Machine-learning estimates, not calculations

compound; method; remark; interfacial work of separation [J/m²]
Fddd TiSi2 (111)/I4122 CdAs2 (100) stack; ML-estimated r²SCAN+rVV10; this method failed a lab check: work of separation; 1
Pm-3m VTc (100)/Pm-3m BaSnO3 (100) stack; ML-estimated r²SCAN+rVV10; this method failed a lab check: work of separation; 4
Fm-3m Xe (111)/C2/c BiO2 (100) stack; ML-estimated r²SCAN+rVV10; -; 0.1
P63/mmc Hf2S (10-10)/R-3m CuInO2 (01-12) stack; ML-estimated r²SCAN+rVV10; this method failed a lab check: work of separation; 2.6
CoAl (110)/graphite-type C (0001) interface; ML-estimated r²SCAN+rVV10; this method failed its lab check; 0.3
P6222 NbGe2 (0001)/Pnnm RuP2 (010) stack; ML-estimated r²SCAN+rVV10; this method failed a lab check: work of separation; 2.5
Fm-3m Pt (111)/Fm-3m InTe (111) stack; ML-estimated r²SCAN+rVV10; -; 2.5
R-3c Ga2O3 (01-12)/Fm-3m BaF2 (110) stack; ML-estimated r²SCAN+rVV10; -; 0.9
P4/mmm K2PdCl4 (001)/R-3c AlF3 (01-12) stack; ML-estimated r²SCAN+rVV10; -; 0.2
Cmc21 Rb2Se3 (010)/Fm-3m BaO (100) stack; ML-estimated r²SCAN+rVV10; -; 0.4
Im-3m Mo (100)/Pbcn W2C (111) stack; ML-estimated r²SCAN+rVV10; -; 5.3
Cmcm FeAl6 (001)/P21/c Ba2TiO4 (001) stack; ML-estimated r²SCAN+rVV10; this method failed a lab check: work of separation; 1.5
Pm-3m AuZn (110)/Fd-3m YNi2 (111) stack; ML-estimated r²SCAN+rVV10; -; 3.2
Pmmn Cu3Ge (001)/Im-3m Cs (110) stack; ML-estimated r²SCAN+rVV10; -; 1
Co (0001)/Y-ended YB2 (11−21) interface; ML-estimated r²SCAN+rVV10; this method has passed no lab check, and failed one on pairs that react; 2.3
Cmmm Ta5B6 (010)/R-3c Ni3C (10-14) stack; ML-estimated r²SCAN+rVV10; -; 5.7
Im-3m Mo(110) on I4/m Ga2Te5(101); ML-estimated r²SCAN+rVV10; this method failed a lab check: work of separation; 2.7
Pnma Ni2Si(100) on Fd-3m LaRh2(110); ML-estimated r²SCAN+rVV10; -; 3.7
Pb(111) on Ti2N(111) (anti-rutile structure); ML-estimated r²SCAN+rVV10; this method has passed no lab check, and failed one on pairs that react; 1.6
CuPd (110)/anatase-type TiO2 (101) interface; ML-estimated r²SCAN+rVV10; this method failed a lab check: a work of adhesion's change between two substrates; 1
P4/nmm TaMoN (001)/F-43m InSb (100) stack; ML-estimated r²SCAN+rVV10; this method failed a lab check: work of separation; 0.9
R-3c Ga2O3 (01-12)/P3121 AlPO4 (10-10) stack; ML-estimated r²SCAN+rVV10; -; 1.3
P63/mmc Os (0001)/P4/mmm FePt (101) stack; ML-estimated r²SCAN+rVV10; -; 5.2
I4/mcm Co2B (101)/Pm-3m KMgF3 (100) stack; ML-estimated r²SCAN+rVV10; this method failed a lab check: work of separation; 0.8